Surrogate-model predictions

Crystal	Method	Remark	Work of separation [J/m²]
B2 VTc (100)/orthorhombic Sr3As4 (110)	ML-predicted r²SCAN+rVV10	this method failed a lab check: work of separation	3.4
R-3m RbSmO2(0001) on P63mc InN(11-20)	ML-predicted r²SCAN+rVV10	-	0.5
ilmenite-type CaSnO3 (0001)/orthorhombic SiS2 (100)	ML-predicted r²SCAN+rVV10	-	0.2
tetragonal CuInSe2 (101)/trigonal SrMg2As2 (10-11)	ML-predicted r²SCAN+rVV10	-	0.6
D022 NbGa3 (001)/cubic GaSb (100)	ML-predicted r²SCAN+rVV10	this method failed a lab check: work of separation	1.7
cubic NdSe (100)/orthorhombic BaCl2 (100)	ML-predicted r²SCAN+rVV10	this method failed a lab check: work of separation	0.6
P6/mmm NbB2(10-11) on P-3m1 CaMg2N2(0001)	ML-predicted r²SCAN+rVV10	this method failed a lab check: work of separation	1.4
AlB2-type YbSi2 (11-21)/orthorhombic InI (001)	ML-predicted r²SCAN+rVV10	this method failed a lab check: work of separation	0.8